Approximate values: calculated results with some random noise added.

Based on approximate r2SCAN+rVV10 with HSE06 band edges, the valence band step from the substrate to the film for rhombohedral Al₂O₃ (0001) deposited on cubic CdS (111)A is estimated at about -1.48 eV.
Our approximate r2SCAN+rVV10 with HSE06 band edges estimate of the valence band step from the substrate to the film for trigonal CaMg₂N₂ (0001) deposited on orthorhombic RuAs₂ (010) is about 0.40 eV.
Property: valence band step from the substrate to the film; system: foordite SnNb₂O₆ (100) deposited on orthorhombic Ca₂SiO₄ (010); approximate r2SCAN+rVV10 with HSE06 band edges value: 1.90 eV.
Method: approximate r2SCAN+rVV10 with HSE06 band edges; property: valence band step from the substrate to the film; structure: Pnma GeSe(001) on Cmc21 Sr2Nb2O7(010); value: 3.4 eV.
What does approximate r2SCAN+rVV10 with HSE06 band edges give for the valence band step from the substrate to the film of trigonal GaAsO₄ (011̄2) deposited on monoclinic TiS₃ (001)? about -2.61 eV.
